# Learned estimates of DFT results (not simulated directly)

According to ML-r²SCAN, La2ZrCo in Pnma, #62 has a plasma energy of 2.1 eV. At the ML-r²SCAN level, Co4PdAl5 in P4/mmm shows a plasma energy of 4.0 eV. At the ML-r²SCAN level, BaLaGa in P4/nmm shows a plasma energy of 1.3 eV. According to ML-r2SCAN+rVV10, Sc3Te4 in C2/m has a plasma energy of 2.6 eV. At the ML-r²SCAN level, CaNi10P6 in Pnma, #62 shows a plasma energy of 2.0 eV. At the ML-r²SCAN level, SrMn17GaW in P2/m, #10 shows a plasma energy of 1.6 eV. According to ML-r²SCAN, Sr2Cu4SbP3 in P-4m2, #115 has a plasma energy of 4.5 eV. At the ML-r²SCAN level, MgHfInGa in Pmmm, #47 shows a plasma energy of 5.4 eV. According to ML-r²SCAN, Ir2RhPt in P4/mmm has a plasma energy of 8.1 eV. At the ML-r²SCAN level, Zr2Pd9Te in P4/mmm, #123 shows a plasma energy of 2.7 eV. At the ML-r²SCAN level, Ir2Rh3 in I4/mmm, #139 shows a plasma energy of 8.8 eV. According to ML-r²SCAN, Ca3Zn in Pnma, #62 has a plasma energy of 2.3 eV.